A fitted model's guesses for materials that may not exist.

Calculations on SrPd6Si4 (P-6m2) with ML-r²SCAN yield a ρλ of 19.1 ×10⁻¹⁶ Ω m².
With ML-r²SCAN, we obtain for Al4Nb5 (P63/mcm) a ρλ of 23.5 ×10⁻¹⁶ Ω m².